A fitted model's guesses for known or invented materials.

crystal	symmetry	system	method	result
Ba4Ge5Si2	P2/m, monoclinic	-	ML-DFT-r2SCAN	intensity reflection coefficient at 650 nm 44.1 %
S3H3O3F4	C2/c, monoclinic	-	ML-r²SCAN+rVV10 shifted to the HSE06 gap	constringence 25.7
LiHgGeSbO5	P1	-	ML-r²SCAN shifted to the HSE06 gap	photon energy hν at the 10 per micron onset of direct absorption 3.80 eV
InP/In0.125Ga0.875As0.125Sb0.875 heterostructure (substrate: InP(110))	-	-	ML-HSE06 + spin-orbit coupling	predicted band gap of the first layer 1.37 eV
Ac10Mn2CuSi6N	Pm, monoclinic	-	ML-DFT-r2SCAN	ε2^inter(1.25 eV) 18.9
Zr3InGe3	Imm2, orthorhombic	-	ML-DFT-r2SCAN	ε2^inter(3 eV) 17.7
KHoSi2Sn2S4	P63/mmc	-	ML-DFT-r2SCAN	width of the largest phonon bandgap 83 cm⁻¹
RbSrCuBi5O15	P-43m, cubic	-	ML-r²SCAN+rVV10	crystallographic density Dx 8.00 g/cc
Ca2Nb2NiGe2O14	C2/m, monoclinic	-	ML-r²SCAN shifted to the HSE06 gap	photon energy hν at the 10 per micron onset of direct absorption 3.10 eV
ZnH	P63mc	(10-10) surface	ML-DFT-r2SCAN	predicted forbidden gap width at the crystal surface 1.35 eV
ZnNiBi	F-43m, cubic	-	ML-DFT-r2SCAN	predicted SOC-corrected band gap 0.00 eV
CuAsB	P2_1/c, monoclinic	-	ML-DFT-r2SCAN	second-order elastic constant C13 63 GPa